Machine-learning estimates, not calculations

## Ru(0001)/TmN(100)
estimated r2SCAN+rVV10 results
remark: this method failed a lab check: work of separation
interface separation energy: 2.51 J m⁻²

## hexagonal Si3N4(0001)/trigonal La2O3(0001)
estimated r2SCAN+rVV10 results
interface separation energy: 3.25 J m⁻²

## YAg(110)/ThNiSn(110)
estimated r2SCAN+rVV10 results
remark: this method failed a lab check: work of separation
interface separation energy: 2.26 J m⁻²

## Fm-3m SrF2(110) on I-4 ZnAl2Te4(100)
estimated r2SCAN+rVV10 results
interface separation energy: 0.16 J m⁻²

## Co2MnSi(110)/BaNbO3(100)
estimated r2SCAN+rVV10 results
interface separation energy: 2.06 J m⁻²

## rock salt-structured MgO(110) covered by NiAl(110)
estimated r2SCAN+rVV10 results
remark: this method failed a lab check: a work of adhesion's change between two substrates
work of interfacial separation per unit area: 1.98 J m⁻²

## Sc3InN(100)/Ti2C(111)
estimated r2SCAN+rVV10 results
interface separation energy: 3.24 J m⁻²

## Ir3Ge7(100)/FePd(001)
estimated r2SCAN+rVV10 results
interface separation energy: 3.55 J m⁻²